Estimates, from a fitted model

Each compound, then its ML-estimated static dielectric constant
As4 Bi6 Ca2 O25 Pt2 = 20
ErSnNbO6 = 20
Cl1 O9 Pb2 Sb5 = 24
Al1 N1 Na3 P3 S9 = 7.7
Hf0.25Zr0.25Ti0.25Sn0.125Ge0.125O2 = 26
calcium lanthanum oxide (CaLa2O4) = 28
Li1 O4 P1 Se1 = 6.6
H2 Se1 = 4.7
Ba2Mg0.93Zn0.07WO6 = 19
manganese thallium molybdenum oxide (Mn3Tl2MoO11) = 22
europium bromide (EuBr3) = 8.0
Sr2Ca4Ge3O12 = 10